Values estimated by a neural network for materials that may not exist (not calculations).

Task: estimate the ML-r2SCAN result for Co3AgN8 in R-3.
Answer: Drude plasma frequency 2.36 eV

Task: estimate the ML-r2SCAN result for Sr9Ca3Si8Ge2 in No. 12.
Answer: average linear thermal expansion coefficient at 300 K 13.8 ppm/K

Task: estimate the ML-r²SCAN with HSE06 band edges result for PtSn2 on top of SiGe(100) (remark: this method failed a lab check).
Answer: barrier height ΦBn 0.83 eV

Task: estimate the ML-r2SCAN result for Li2TaO3 in No. 40 (remark: without LO-TO splitting).
Answer: highest optical phonon frequency at Γ 747 cm^-1

Task: estimate the ML-r²SCAN+rVV10 result for W2MoSe2S4 in No. 187.
Answer: mh* 0.85 m₀

Q: What does ML-r²SCAN+rVV10 give for a-Sc0.34C0.38H0.28 (2.502 g/cm3) (remark: a learned potential made the glass)?
A: The formation energy is -0.36 eV/atom.

Task: estimate the ML-r²SCAN with HSE06 band edges result for MnSb on top of SiGe(110) (remark: this method failed a lab check).
Answer: barrier height ΦBn 0.63 eV

Q: What does ML-r2SCAN give for AgNi5 in P6/mmm?
A: The Drude plasma frequency is 5.66 eV.